Machine-learning estimates, not calculations

monoclinic HfO2, complex of As replacing a Hf atom and P in place of one Hf atom
functional: ML-estimated HSE06
remark: shallow levels aren't counted
ε(+2/0) referenced to the valence band edge: 3.13 eV

zinc-blende InP in F-43m, copper in place of one indium atom paired with a potassium atom occupying an indium site
functional: ML-HSE06
remark: shallow levels aren't counted
-1/-2 level relative to the VBM: 0.64 eV

wurtzite AlN in P63mc, C_Al substitution next to a missing Al atom
functional: ML-predicted HSE06
remark: shallow levels aren't counted
transition level above valence band (-2/-4): 5.54 eV

3C-SiC in F-43m, Be atom occupying a Si site paired with Cl in place of one Si atom
functional: ML-predicted HSE06
remark: shallow levels aren't counted
ε(0/-1) above the valence band maximum: 1.84 eV